crystal  functional  interface energy [J/m²]
CoAl–AlGaAs<sub>2</sub>(110) interface  ML-DFT-r2SCAN  1.44
Ti3SiC2 on ZnO(10-10)  ML-DFT-r2SCAN  -3.10
LaIr<sub>2</sub>–Si(110) interface, with Zn segregated at the interface  ML-DFT-r2SCAN  -0.17
ReSi on GaAs(001)  ML-DFT-r2SCAN  1.70
Pd<sub>2</sub>As–β-Ga<sub>2</sub>O<sub>3</sub>(001) interface  ML-DFT-r2SCAN  1.61
RhIn on AlAs(110)  ML-DFT-r2SCAN  0.79
NbNi<sub>3</sub>–GaSb(100) interface  ML-DFT-r2SCAN  0.79
IrGa–O-terminated diamond(100) interface  ML-DFT-r2SCAN  -1.94
IrSn–β-Ga<sub>2</sub>O<sub>3</sub>(-201) interface  ML-DFT-r2SCAN  1.21
VPt<sub>2</sub>–Ge(110) interface  ML-DFT-r2SCAN  0.42
Mo3S4 on GaP(001)  ML-DFT-r2SCAN  0.81
Cr3Si on GaSb(001)  ML-DFT-r2SCAN  2.03
ZrIr2 on BeTe(110)  ML-DFT-r2SCAN  0.87
Pt<sub>2</sub>Ge–GaP(100) interface  ML-DFT-r2SCAN  0.42
MgGa<sub>2</sub>–4H-SiC(0001) interface  ML-DFT-r2SCAN  1.40
FeGe–CdTe(001) interface  ML-DFT-r2SCAN  1.46
Zr<sub>5</sub>Si<sub>3</sub>–AlP(001) interface  ML-DFT-r2SCAN  0.53
AuAl<sub>2</sub>–InAs(100) interface  ML-DFT-r2SCAN  0.76
TiPdGe–AlN(000-1) interface  ML-DFT-r2SCAN  1.84
Pt<sub>3</sub>In–Ge(100) interface  ML-DFT-r2SCAN  -0.21
YSb on Si(110)  ML-DFT-r2SCAN  1.04
Sm–BeTe(001) interface  ML-DFT-r2SCAN  -1.74
NbSi<sub>2</sub>–AlN(0001) interface  ML-DFT-r2SCAN  2.65
NiB on AlGaN2(0001)  ML-DFT-r2SCAN  1.33